compound  symmetry  theory  remark  result
amorphous Ge45Se29Te26  -  ML-r2SCAN+rVV10  a learned potential made the glass  modulus of elasticity in tension 26.4 GPa
Ca3Ag4Au3  I4/mmm  ML-r²SCAN  -  plasma frequency 4.56 eV
a-As0.54S0.37Si0.09  -  ML-r2SCAN+D3  a learned potential made the glass  predicted bandgap energy with band tails omitted 1.76 eV
amorphous Al83B17 oxide  -  ML-r2SCAN+rVV10  a learned potential made the glass  formation energy -3.10 eV/atom